{"formula": "Be3Si3As2N4", "sg": "Pna21", "xc": "ML-r²SCAN", "bulk modulus [GPa]": 168}
{"formula": "Mg3V2O8", "sg": "Cmce", "xc": "ML-r2SCAN+rVV10", "bulk modulus [GPa]": 126}